Machine-learning estimates, not calculations

Se1 Zn1 (F4̄3m), Mnᵢ diffusion, zinc-blende, +1 charge state by ML-predicted hybrid DFT (HSE06) -> migration barrier 0.47 eV